Estimates, from a fitted model

Each compound, then its ML-estimated hardness [GPa]
Ni0.87Pt0.13 | 1.41
AuBiTe (C2/c, #15) | 2.05
CoIn | 3.83
Ca0.15Sr0.85MoO4 | 3.64
Au8Cu5 | 2.02
AgGdMg3S6Sr | 2.65
BIr4NiPdSc2 | 8.6
Ta0.12W0.88B | 30.9
TaNbFeMoTi | 7.4
Ba2TaPO6 | 7.2
AlGa | 2.49
KDyCuSe3 | 1.50
AgSbSe (P213, #198) | 1.24
Ir0.989Pt0.009Os0.01Sb0.993S0.993 | 13.0
DyB2Co2 | 8.4
Ag2Nb3Se6Te | 2.77
AuGaV (C2/c, #15) | 3.49
CoCuSb2Zr2 | 6.1
Al3Gd | 2.98
Ta0.03W0.97B | 30.4
Ta0.1Ti0.9C | 30.5
O3Ti5 | 10.0
Mn2CeAs2 | 3.39
GaSi3 | 6.6
Fe2.01Pb0.0012Mn0.0288Mo2.98O8 | 6.2
NSi2 | 15.4
Dy0.05Hf0.95WZr | 4.46
AsSb2 | 1.05
CoNa3NiS4 | 1.90
Cu(NiB)2 (Cmmm) | 10.8
Pt5Sn (R3, #146) | 2.67
Mo2Sn | 5.4